Calculated results with some random noise added

approximate HSE06 run on monoclinic HfO2, Zr on Hf's site next to interstitial O finished: energy of the 0/-2 transition below the conduction band bottom = 2.61 eV
approximate HSE06 run on beta-Si3N4 (space group P63/m), Hf_Si-Mg_Si complex finished: -1/-2 level below the conduction band minimum = 4.11 eV